| compound | symmetry | theory | plasma frequency [eV] |
|---|---|---|---|
| orthorhombic YScB | Cmcm, No. 63 | ML-r²SCAN | 3.1 |
| tetragonal Ag$_{3}$Al$_{4}$Y$_{4}$Te$_{4}$O | P4/mmm, No. 123 | ML-r2SCAN+rVV10 | 3.4 |
| tetragonal Ga$_{3}$Pd$_{4}$ScLa$_{2}$ | P-4m2, No. 115 | ML-r²SCAN | 3.4 |
| tetragonal Au$_{2}$RuNb | P4/mmm, No. 123 | ML-r²SCAN | 5.3 |